At the ML-r²SCAN level, monoclinic La8AgAu2 intermetallic (C2/m) shows a volume of 32 Å³/atom.
At the ML-r²SCAN level, Hf3Si2Ni2 (C2/m) shows a cohesive energy of 6.2 eV/atom.
According to ML-r²SCAN, cubic sodium yttrium ruthenium hydride NaYRuH6 (F-43m) (T = 300 K) has a median speed (heat carriers) of 3.1 km/s.
According to ML-r²SCAN, orthorhombic Dy3Co3Ga8 intermetallic (Immm) has an elastic constant (C11) of 177 GPa.
According to ML-r²SCAN, monoclinic lithium tantalum oxide Li5TaO5 (C2/m) has a vibrational free energy (1000 K) of -172 meV/atom.
According to ML-r²SCAN, cubic Pd2In intermetallic (F-43m) has a resistivity times mean free path of 12 ×10⁻¹⁶ Ω m².
According to ML-r2SCAN + spin-orbit coupling, monoclinic strontium vanadium fluoride SrVF7 (P21/m) has a valence spin splitting coefficient α of 0.000 eV Å.
According to ML-r2SCAN+U and HSE06, fresnoite-type K2V3O8 has an elastic constant (C33) of 28 GPa.
At the ML-r²SCAN level, orthorhombic BY3 (Cmcm) shows a sunlight absorbed by an opaque piece of 51 %.
At the ML-r²SCAN level, monoclinic potassium silver rhodium selenide KAg7Rh8Se16 (Cm) shows a cohesive energy of 3.7 eV/atom.
According to ML-r2SCAN+U, monoclinic lithium iron fluoride LiFeF4 (C2/c) (T = 300 K) has a median speed (heat carriers) of 2.8 km/s.
At the ML-r²SCAN level, tetragonal sodium niobium cobalt oxide Na5Nb2Co3O10 (P4/m) shows a reflectance below the gap of 0.13.
At the ML-r²SCAN level, triclinic Ho8Mg4Ge3CO24 (P-1) shows an electron mass (along c) of 0.6 m_e.
According to ML-r2SCAN+rVV10 shifted to the HSE06 gap, monoclinic potassium thallium cadmium bromide KTlCdBr4 (P21/m) has a refractive index at 589 nm of 1.9.
According to ML-r²SCAN, rhombohedral K2Ca2(GeO3)3 (R3) has a predicted least direct gap slope with log volume of -3.0 eV.
At the ML-r²SCAN level, orthorhombic lanthanum scandium nitride La5Sc4N9 (Pbcm) (T = 300 K) shows a lattice thermal conductivity of 2.7 W/(m K).